Predictions of a model fitted to DFT for known or invented materials.

## cubic TiRu(111) contact on trigonal Mg$_{4}$Ta$_{2}$O$_{9}$(0001)
ML-r2SCAN+rVV10 with HSE06 band edges results
remark: this method failed a lab check
barrier height Φ$_{Bp}$: 4.73 eV

## S$_{6}$InSb$_{2}$ [#189]
ML-r2SCAN+rVV10 results
density of states at the Fermi energy: 0.236 per eV per atom

## CaMn$_{4}$O$_{6}$ [#11]
ML-HSE06 hybrid DFT results
refractive index: 2.27

## Y$_{12}$Fe$_{6}$As [#204]
ML-r2SCAN meta-GGA results
T$_{CW}$: 977 K